Read every value below as a machine-learned estimate of what the stated method would give, not as a calculation or measurement. Some random noise has been added.

Using ML-predicted r2SCAN+rVV10, we find that the relaxed film-substrate work of separation for Na(110) deposited over an amount of C equivalent to 0.38 ML on TaN-ended ε-TaN-structured TaN(0001) (remark: this method has passed no lab check, and failed one on pairs that react) is about 1.9 J/m^2.
Using ML-predicted r2SCAN meta-GGA, we find that the relaxed adhesion energy (work per area to split the interface, minimized over which surface keeps the impurity) for AgMg(110)/Mg-ended MgB2(0001) with 2.2 H atoms per square nanometre between film and substrate (remark: not checked against measurements) is about 1.6 J/m^2.
This section concerns Pd-ended PdCoO2(0001) coated with Ni(001), with an amount of H equivalent to 0.12 ML at the boundary (remark: this method has passed no lab check, and failed one on pairs that react), whose relaxed adhesion energy (work per area to split the interface, minimized over which surface keeps the impurity) in ML-predicted r2SCAN+rVV10 is about 4.99 J/m^2.
The ML-predicted r2SCAN+rVV10 value of the relaxed work of separation (impurity left on the energetically preferred surface) for NiAl(110) on Ni2B(112) with Cl at 8.8 atoms per nm² trapped beneath the film (remark: this method has passed no lab check, and failed one on pairs that react) is 1.1 J/m^2.
For the Au(111)/AlF3(01-12) interface after the addition of Cl at 9.0 atoms per nm² (remark: not checked against measurements), the relaxed adhesion energy (work per area to split the interface, minimized over which surface keeps the impurity) at the ML-predicted r2SCAN meta-GGA level of theory is 0.10 J/m^2.
